Estimates, from a fitted model

Columns: ML-estimated band-gap energy [eV]; ML-estimated relative permittivity; ML-estimated Debye temperature Θ_D [K]
CsSnCl2.31Br0.69 is 2.51 26.9 160
RbCd0.4Zn0.6Sb is 0.73 12.8 180
CdSn0.7Si0.3P2 is 1.59 12.9 300
Cr0.85Rh0.15PSe3 is 0.97 12.1 220
Ba2Zn2RhF12 is 2.60 8.3 290
Fe0.92Pd0.08F2 is 4.79 7.0 410
CsHf0.19W1.81O6 is 3.38 24.8 280
Hg0.01Ba0.99Cu2SnS4 is 2.02 11.2 270